{"compound": "HfIrGe", "space_group": "P-62m, hexagonal", "method": "ML-DFT-r2SCAN", "plasma energy ħω_p [eV]": 3.14}
{"compound": "ScV2Al5", "space_group": "I4/mmm, tetragonal", "method": "ML-r2SCAN, from the Fermi surface", "mean free-carrier plasma frequency ω_pl [eV]": 2.76}
{"compound": "Y2Ge3Ir3Rh3", "space_group": "I-4", "method": "ML-DFT-r2SCAN", "plasma energy ħω_p [eV]": 2.35}
{"compound": "Mn5Ni8Sn3", "space_group": "Pm-3m, cubic", "method": "ML-DFT-r2SCAN", "plasma energy ħω_p [eV]": 5.32}
{"compound": "TaGaSi6Ni4", "space_group": "I-4, tetragonal", "method": "ML-DFT-r2SCAN", "plasma energy ħω_p [eV]": 2.93}
{"compound": "PtPd5Zn2", "space_group": "I4/mmm, tetragonal", "method": "ML-DFT-r2SCAN", "plasma energy ħω_p [eV]": 4.62}
{"compound": "Ca2Mg5Zr2Ga3Pd18", "space_group": "Cmmm", "method": "ML-DFT-r2SCAN", "plasma energy ħω_p [eV]": 3.47}
{"compound": "ZrRh3Ga2", "space_group": "P-3m1, trigonal", "method": "ML-DFT-r2SCAN", "plasma energy ħω_p [eV]": 3.36}
{"compound": "Hf2V3Cr", "space_group": "R-3m, rhombohedral", "method": "ML-DFT-r2SCAN", "plasma energy ħω_p [eV]": 3.00}
{"compound": "SrSm4Sc10In22Ni", "space_group": "Pmm2, orthorhombic", "method": "ML-DFT-r2SCAN", "plasma energy ħω_p [eV]": 2.78}
{"compound": "Ba5Al5Cu", "space_group": "P-6m2, hexagonal", "method": "ML-DFT-r2SCAN", "plasma energy ħω_p [eV]": 1.89}
{"compound": "Pb2MnReO6", "space_group": "C2/m, monoclinic", "method": "ML-r2SCAN+U", "plasma energy ħω_p [eV]": 1.43}
{"compound": "Ac3ThBi4", "space_group": "C2/m, monoclinic", "method": "ML-DFT-r2SCAN", "plasma energy ħω_p [eV]": 1.56}
{"compound": "Ca3AgPt4", "space_group": "Pmmn, orthorhombic", "method": "ML-DFT-r2SCAN", "plasma energy ħω_p [eV]": 3.93}
{"compound": "HoSb2", "space_group": "P63/mmc, hexagonal", "method": "ML-DFT-r2SCAN", "plasma energy ħω_p [eV]": 3.74}
{"compound": "BaAg5Au7", "space_group": "Imm2, orthorhombic", "method": "ML-DFT-r2SCAN", "plasma energy ħω_p [eV]": 4.85}